Machine-learning estimates, not calculations

1. cubic LaH2(111) on a cubic Cu(100) substrate: ML-predicted r2SCAN+rVV10 ideal work of separation 2 J/m2
2. rhombohedral Ni3C(01-12) on a cubic CaO(100) substrate: ML-predicted r2SCAN+rVV10 (remark: this method failed a lab check: work of separation) ideal work of separation 1.5 J/m2
3. cubic NbRh3(110) on a cubic Ag2O(110) substrate: ML-predicted r2SCAN+rVV10 (remark: this method failed a lab check: work of separation) ideal work of separation 3.9 J/m2
4. hexagonal TiB2(0001) on a tetragonal Y2BiO2(103) substrate: ML-predicted r2SCAN+rVV10 ideal work of separation 2.8 J/m2
5. cubic LaRh2(111) on a cubic HoS(100) substrate: ML-predicted r2SCAN+rVV10 ideal work of separation 1.7 J/m2
6. Pd(111) bonded to C-terminated Ti3AlC(111) (antiperovskite structure): ML-predicted r2SCAN+rVV10 (remark: this method has passed no lab check, and failed one on pairs that react) ideal work of separation 4.4 J/m2
7. cubic Au(110) on a tetragonal Ga2AsP(112) [zincblende (110)] substrate: ML-predicted r2SCAN+rVV10 (remark: this method failed a lab check: work of separation) ideal work of separation 1.4 J/m2
8. Ti(0001) bonded to RuO2(110) (rutile structure): ML-predicted r2SCAN+rVV10 (remark: this method has passed no lab check, and failed one on pairs that react) ideal work of separation 7.2 J/m2
9. Fm-3m SnF3(100) on Pm-3m BaZrO3(100): ML-predicted r2SCAN+rVV10 ideal work of separation 1.3 J/m2
10. hexagonal Ti2GaN(10-10) on an orthorhombic Cu2GeTe3(010) substrate: ML-predicted r2SCAN+rVV10 ideal work of separation 1.2 J/m2
11. orthorhombic SrRuO3(010) on a cubic LaS(100) substrate: ML-predicted r2SCAN+rVV10 ideal work of separation 3.8 J/m2
12. tetragonal NbIr(110) on a trigonal La2O3(0001) substrate: ML-predicted r2SCAN+rVV10 (remark: this method failed a lab check: work of separation) ideal work of separation 1.9 J/m2
13. orthorhombic Cu3Al(021) on a cubic RuAl(100) substrate: ML-predicted r2SCAN+rVV10 ideal work of separation 4.3 J/m2
14. tetragonal TiGa3(001) on a tetragonal Bi2O2Se(101) substrate: ML-predicted r2SCAN+rVV10 (remark: this method failed a lab check: work of separation) ideal work of separation 1.6 J/m2
15. R-3m Ba2NF(10-14) on P63mc BeO(10-10): ML-predicted r2SCAN+rVV10 ideal work of separation 0.5 J/m2
16. Au(111) on Mo2N(100) (anti-anatase structure): ML-predicted r2SCAN+rVV10 (remark: this method has passed no lab check, and failed one on pairs that react) ideal work of separation 2.6 J/m2
17. rhombohedral Ge4As2Te7(0001) on a cubic CsF(100) substrate: ML-predicted r2SCAN+rVV10 ideal work of separation 0.2 J/m2
18. hexagonal Hf(10-10) on an orthorhombic V2C(010) substrate: ML-predicted r2SCAN+rVV10 ideal work of separation 4.9 J/m2
19. Im-3m Li(100) on Fmmm Cs2P3(100): ML-predicted r2SCAN+rVV10 (remark: this method failed a lab check: work of separation) ideal work of separation 0.4 J/m2
20. CoAl(110) bonded to Y2Si2O7(110) (thortveitite structure): ML-predicted r2SCAN+rVV10 (remark: this method failed a lab check: a work of adhesion's change between two substrates) ideal work of separation 1 J/m2
21. tetragonal TaNi2(001) on an orthorhombic LaOS(201) substrate: ML-predicted r2SCAN+rVV10 (remark: this method failed a lab check: work of separation) ideal work of separation 1.9 J/m2
22. P-6m2 NbN(10-10) on P63/mmc C(0001): ML-predicted r2SCAN+rVV10 ideal work of separation 0.5 J/m2
23. cubic Ca(100) on a tetragonal Cr5B3(101) substrate: ML-predicted r2SCAN+rVV10 ideal work of separation 2.6 J/m2
24. P63/mmc Cr2AlC(0001) on Pnnm Bi2O2S(110): ML-predicted r2SCAN+rVV10 (remark: this method failed a lab check: work of separation) ideal work of separation 2.2 J/m2